Values estimated by a neural network for known or invented materials.

Compound & Space group & System & Method & Remark & Result \\
\hline
In$_{9}$Ag$_{17}$Si & R3m, rhombohedral & (10$\bar{1}$7) surface & ML-r2SCAN meta-GGA & - & surface energy 0.72 J/m2 \\
NiMnP$_{4}$O$_{12}$ & P2$_{1}$2$_{1}$2$_{1}$, orthorhombic & 300 K & ML-r2SCAN+U & - & isotopically pure lattice thermal conductivity 1.49 W/(m K) \\
BaNi$_{2}$SbAs & P4/nmm, tetragonal & - & ML-r2SCAN meta-GGA & - & energy of formation -0.62 eV/atom \\
K$_{2}$Pr$_{4}$O$_{2}$Cl$_{9}$ & P2$_{1}$/m, monoclinic & - & ML-r2SCAN+rVV10 & - & hole mass 8.4 m_e \\
thallium yttrium uranium sulfide (Tl2Y2US6) & C2/m, #12 & at a temperature of 300 K & ML-r2SCAN+rVV10 & - & isotopically pure lattice thermal conductivity 1.35 W/(m K) \\
Mg$_{0.5625}$Hg$_{0.4375}$Se/AlP$_{0.5625}$As$_{0.4375}$ interface, (110) orientation, at the in-plane lattice constant of In$_{0.0625}$Al$_{0.9375}$As & - & - & ML-HSE06 with spin–orbit coupling & this method failed a lab check & hole barrier from the first layer into the second -0.16 eV \\
HfNi electrode on a-Al$_{2}$O$_{3}$ & - & - & ML-r2SCAN meta-GGA & a learned potential made the glass & unrelaxed work of separation 3.08 J/m² \\
amorphous Si82Hf14Al4 oxide & - & - & ML-r2SCAN with HSE06's shift & a learned potential made the glass; this method failed a lab check & predicted Tauc gap 6.50 eV \\